Machine-learning estimates, not calculations

At the surrogate r²SCAN+rVV10 level, Fm-3m TiC(100) on P6/mmm LaGa2(10-12) shows an ideal work of separation (W_sep) of 2.1 J m-2. At the surrogate r²SCAN+rVV10 level, copper(110)/CaIr2P2(10-10) (remark: this method failed a lab check: work of separation) shows an ideal work of separation (W_sep) of 2.1 J m-2. At the surrogate r²SCAN+rVV10 level, the platinum(001)–Ti-terminated Ti2GaC(0001) interface (remark: this method has passed no lab check, and failed one on pairs that react) shows a separation work of 6.7 J m-2. At the surrogate r²SCAN+rVV10 level, trinickel silicide (100)/osmium(10-10) shows an ideal work of separation (W_sep) of 5.6 J m-2. According to surrogate r²SCAN+rVV10, tantalum disilicide (0001)/SmRh(111) has an ideal work of separation (W_sep) of 3.9 J m-2. At the surrogate r²SCAN+rVV10 level, the zirconium(0001)–Ga-terminated Ti2GaC(0001) interface (remark: this method has passed no lab check, and failed one on pairs that react) shows a separation work of 3.7 J m-2. According to surrogate r²SCAN+rVV10, Fe3Al2Si4(001)/Ni5Ge3(110) has an ideal work of separation (W_sep) of 3.7 J m-2. At the surrogate r²SCAN+rVV10 level, tungsten ditelluride (001)/TaMoN(001) shows an ideal work of separation (W_sep) of 0.9 J m-2. According to surrogate r²SCAN+rVV10, P4/nmm Bi2OS2(001) on P-3m1 CaCd2Sb2(0001) has an ideal work of separation (W_sep) of 0.5 J m-2. At the surrogate r²SCAN+rVV10 level, palladium diantimonide (100)/silicon(110) (remark: this method failed a lab check: work of separation) shows an ideal work of separation (W_sep) of 1.8 J m-2. According to surrogate r²SCAN+rVV10, chromium monoboride (010)/rhodium(100) has an ideal work of separation (W_sep) of 5.5 J m-2. According to surrogate r²SCAN+rVV10, platinum monogermanide (101)/cubic carbon(111) (remark: this method failed a lab check: work of separation) has an ideal work of separation (W_sep) of 4 J m-2. According to surrogate r²SCAN+rVV10, Fm-3m Pt(110) on P63/mmc CuAlO2(10-10) (remark: this method failed a lab check: work of separation) has an ideal work of separation (W_sep) of 1.4 J m-2. At the surrogate r²SCAN+rVV10 level, platinum(111)/SrMg(111) shows an ideal work of separation (W_sep) of 3.7 J m-2. According to surrogate r²SCAN+rVV10, Fd-3m PrMg2(111) on Fm-3m NbN(100) has an ideal work of separation (W_sep) of 2.1 J m-2. According to surrogate r²SCAN+rVV10, barium zirconate (100)/cubic cadmium selenide (110) has an ideal work of separation (W_sep) of 0.7 J m-2. At the surrogate r²SCAN+rVV10 level, SRO(010)/iridium triphosphide (100) (remark: this method failed a lab check: work of separation) shows an ideal work of separation (W_sep) of 2.4 J m-2. At the surrogate r²SCAN+rVV10 level, nickel carbide (11-23)/ruthenium(0001) shows an ideal work of separation (W_sep) of 4.7 J m-2. According to surrogate r²SCAN+rVV10, Im-3m Li(110) on R-3m NaInSe2(01-12) (remark: this method failed a lab check: work of separation) has an ideal work of separation (W_sep) of 2 J m-2. At the surrogate r²SCAN+rVV10 level, tetrairon nitride (111)/holmium(0001) shows an ideal work of separation (W_sep) of 3.7 J m-2. According to surrogate r²SCAN+rVV10, cubic zinc sulfide (110)/tetragonal lead titanate (100) has an ideal work of separation (W_sep) of 0.7 J m-2. According to surrogate r²SCAN+rVV10, Pm-3m TiRe(100) on Pnma Nb2C(100) has an ideal work of separation (W_sep) of 5.6 J m-2. According to surrogate r²SCAN+rVV10, I4/mmm Pa(110) on P4/nmm CuMnAs(100) has an ideal work of separation (W_sep) of 3 J m-2. According to surrogate r²SCAN+rVV10, neodymium oxide (0001)/hexagonal boron nitride (0001) has an ideal work of separation (W_sep) of 0.2 J m-2.